ML estimates for known or invented materials (not simulated directly):

We ran ML-r2SCAN on Sm₂PtGa₇ in P-4m2, no. 115 and found that its −Re(ε)/Im(ε) at a wavelength of 633 nm is 0.16.
When Ra2AcSbO6 in R-3 is calculated with ML-r2SCAN with spin–orbit coupling, the SOC-corrected r2SCAN band gap is 4.33 eV.